Neural-network predictions for materials that may not exist (not simulated directly):

1. orthorhombic IrRu3SnTe(100) (space group Pmn21): ML-RPBE adsorption energy of C by RPBE 2.34 eV
2. HfO2 with a crystalline Ni3Au overlayer, with 7 interfacial O atoms per nm²: ML-DFT (r2SCAN) (remark: a learned potential made the glass) unrelaxed work of separation 2.27 J/m²
3. orthorhombic Sc2GaN3 (space group Pmn21): ML-DFT (r2SCAN) formation energy -1.55 eV per atom
4. hexagonal Ag6Al (space group P63mc): ML-DFT (r2SCAN) plasma frequency 6.85 eV
5. tetragonal Lu5InTe4 (space group I4/m): ML-r2SCAN+rVV10 plasma frequency 3.91 eV
6. amorphous Sb76Se24: ML-r2SCAN+rVV10 (remark: a learned potential made the glass) density 5.91 g/cm³
7. amorphous Ti0.48Si0.36Y0.16O1.78N0.094: an ML model of a learned potential density 3.70 g/cm³
8. monoclinic (IH4)2Fe3(P2O7)2·2H2O (space group P21/c): ML-r2SCAN+U+rVV10 hole mass 27.7 m_e
9. hexagonal Mg2InN (space group P63/mmc): ML-hybrid DFT (HSE06) estimated band gap 0.00 eV
10. tetragonal Y2Bi4S8Te (space group P42/mcm): ML-HSE06 with spin-orbit coupling estimated band gap 0.51 eV
11. rhombohedral SrCaAu4Sn2 (space group R-3m): ML-DFT (r2SCAN) bulk modulus 59 GPa
12. hexagonal CuPo (space group P63mc), Cu and Po on each other's sites, charge: 0: ML-DFT (r2SCAN) energy to exchange two nearby atoms 1.93 eV
13. orthorhombic BaPdAs2O7 (space group Imma), Pd-on-Ba antisite defect (Pd_Ba): ML-r2SCAN with HSE06 band edges (remark: further charges may be stable) transition level above valence band (0/-1) 1.19 eV
14. ScNiBN (space group P4/nmm): ML-DFT (r2SCAN) shear modulus 117 GPa
15. monoclinic Cu3SiTe (space group P21): ML-r2SCAN+rVV10 bulk modulus 86 GPa
16. Pbcn MgTe2O5(001) on I-42d RuGaS2(110): ML-r2SCAN+rVV10 with HSE06 band edges valence offset (film less substrate) -0.46 eV